Machine-learning estimates, not calculations

When Ce(111) on SiC(110) (zinc blende structure) is calculated with ML-predicted r2SCAN+rVV10 (remark: this method failed its lab check), the interfacial work of separation is 3.27 J/m^2.
We ran ML-predicted r2SCAN+rVV10 on Ru₂Si (100) [Pnma] with a Li (100) [Im3̄m] overlayer and found that its interfacial work of separation is 2.84 J/m^2.
We ran ML-predicted r2SCAN+rVV10 on Pd(111) on HfGeO4(001) (scheelite structure) (remark: this method failed a lab check: a work of adhesion's change between two substrates) and found that its interfacial work of separation is 1.08 J/m^2.
We ran ML-predicted r2SCAN+rVV10 on Fm-3m Au(110) on Ima2 Sr2In2O5(100) (remark: this method failed a lab check: work of separation) and found that its interfacial work of separation is 1.76 J/m^2.